Rough figures, taken from calculations and perturbed at random.

Approximate HSE06 predicts the transition level ε(+1/0) measured from the VBM for a N–S defect pair (N_i–S_Si) in diamond cubic elemental silicon (Fd-3m) to be about 1.36 eV.
When an O–Al defect pair (O_i–Al_Si) in β-trisilicon tetranitride is treated with approximate PBE0, the transition level ε(0/-1) measured from the VBM is about 1.01 eV.
Entry for a Sc–Cl defect pair (Sc_Si–Cl_C) in 4H-carborundum: approximate HSE06 transition level ε(0/-1) measured from the VBM = 3.31 eV.
If approximate PBE0 is used for a vacancy–Ca defect pair (V_Ga–Ca_Ga) in β-gallium sesquioxide (C2/m) (remark: Ca_Ga–v_Ga(-3) may not be converged; Ca_Ga–v_Ga can rearrange into a lower defect), the resulting transition level ε(-1/-3) measured from the VBM is 2.87 eV.
We consider a S–Ge defect pair (S_O–Ge_Si) in α-quartz silicon(IV) oxide, for which the approximate r²SCAN transition level ε(0/-1) measured from the VBM is 5.7 eV.
Result for a Sr–Sr defect pair (Sr_Hf–Sr_Hf) in ferroelectric orthorhombic hafnium(IV) oxide, approximate PBE0 level, transition level ε(-2/-4) measured from the VBM: about 2.01 eV.
